Approximate values from a learned model for real and hypothetical materials

ML-r2SCAN meta-GGA gives the Sr–Si antisite pair in Sr$_{2}$SiN$_{2}$ (space group Cmc2$_{1}$) (charge: 0) an antisite pair formation energy (nearby sites) of 4.35 eV.
ML-r²SCAN+rVV10 predicts that LaZn$_{3}$As$_{3}$ (space group R$\bar{3}$) has a shear modulus G of 36.9 GPa.